Estimates, from a fitted model

For each compound: ML-estimated Debye characteristic temperature [K]; ML-estimated volume per atom [Å³]; ML-estimated melting point T_m [K]
Li6Ga2SiPd3: 304 13.98 1071
YNi4B4: 562 10.20 1771
Co6GeMo6: 446 12.99 1693
CuPd2Ge: 260 13.84 1194
Fe2K: 218 23.3 914
Cr0.174Ir0.406Rh0.36Se2: 272 18.85 1391
SrRhO3: 412 12.10 1750
Nb0.8Ir0.25Co0.75Sb: 338 18.37 1583
Cr0.92Ru1.08As: 346 14.29 1561
MnMo2: 399 14.49 2005
K2RbHoP2O8: 376 15.14 1551
KTaSe6: 152 27.3 887
CeAu0.96Pt0.04Al3 (I4mm, tetragonal): 314 20.2 1577
Ti5Sn2Mn (I4/mcm, tetragonal): 323 17.66 1633
TiFeSiIr: 434 12.79 2005
Mg2ScSn: 374 22.0 1379